Machine-learning estimates, not calculations

Calculations on Fd-3m ScNi2(100) on I4/mmm Cs2HgO2(001) with ML-r2SCAN+rVV10 (remark: this method failed a lab check: work of separation) yield a work of separation of 1.21 J/m^2.
With ML-r2SCAN+rVV10, we obtain for Nb3Si2(111) on TiRe(111) a work of separation of 4.88 J/m^2.
Calculations on V(110) on LiF(100) with ML-r2SCAN+rVV10 (remark: this method failed a lab check: work of separation) yield a work of separation of 0.35 J/m^2.
With ML-r2SCAN+rVV10, we obtain for FePt(100) on Bi2Ir2O7(111) a work of separation of 2.86 J/m^2.
Calculations on MgI2(0001) on monoclinic BiVO4(010) with ML-r2SCAN+rVV10 yield a work of separation of 0.25 J/m^2.
With ML-r2SCAN+rVV10, we obtain for ThRh3(110) on CoGe2(110) a work of separation of 4.25 J/m^2.
With ML-r2SCAN+rVV10, we obtain for PdGe(011) on CrSb(0001) a work of separation of 1.78 J/m^2.
With ML-r2SCAN+rVV10, we obtain for Na(110) on NaScO2(10-14) (remark: this method failed a lab check: work of separation) a work of separation of 0.31 J/m^2.
Calculations on Pm-3m YMg(100) on I-42d SiO2(110) with ML-r2SCAN+rVV10 (remark: this method failed a lab check: work of separation) yield a work of separation of 2.69 J/m^2.
With ML-r2SCAN+rVV10, we obtain for ThIr5(10-10) on Zr(10-10) a work of separation of 6 J/m^2.
With ML-r2SCAN+rVV10, we obtain for Ag2GeO3(011) on ZnF2(100) a work of separation of 0.91 J/m^2.
With ML-r2SCAN+rVV10, we obtain for MoP(10-11) on Mo2N(001) a work of separation of 3.61 J/m^2.
With ML-r2SCAN+rVV10, we obtain for Ti6Ge5(010) on LaMg(100) a work of separation of 2.42 J/m^2.
With ML-r2SCAN+rVV10, we obtain for GaSe(0001) [P63/mmc] on ZnO(0001)B a work of separation of 0.56 J/m^2.
Calculations on HoHg(110) on LaH2(111) with ML-r2SCAN+rVV10 yield a work of separation of 1.53 J/m^2.
Calculations on Rh(111) on Ta2C(01−11) (anti-CdI2 structure) with ML-r2SCAN+rVV10 (remark: this method has passed no lab check, and failed one on pairs that react) yield a work of separation of 5 J/m^2.